| crystal | space group | system | theory | remark | result |
|---|---|---|---|---|---|
| Y2ZrSe | Cmcm | - | ML-r2SCAN | - | reflectance at 650 nm 49.3 % |
| SrYCuSe₃ | Cmcm | Y vacancy, at the chemical potential limit most favorable to the defect | ML-r²SCAN+rVV10 with HSE06 band edges | further charges may be stable | E_form at the VBM (q = 0) 2.65 eV |
| ordered Ba₃Si₁.₅Ge₀.₅SbP₃ | P1̄ | - | ML-r²SCANh | - | predicted Eg^dir 1.44 eV |
| RbZn₆Cr₉Mo₃C₁₅ | P1̄ | - | ML-r2SCAN | - | vF,rms 2.00 ×10⁵ m/s |
| RbIr₂S₄ | Pm | - | ML-r²SCAN+rVV10 | - | density 6.67 g cm⁻³ |
| Sr₂YIn₁₇Te₆Se₃₂S₇ | P2₁/c | - | ML-r²SCAN+rVV10 | - | longitudinal wave velocity 3.27 km s⁻¹ |
| CsZnScTe₃ | Cmcm | - | ML-r²SCAN+rVV10 shifted to the HSE06 gap | - | refractive index for 589 nm light polarised parallel to the c-axis 3.21 |
| BaHfP2 | R-3m | - | ML-r2SCAN | - | mean sound speed 3.11 km s⁻¹ |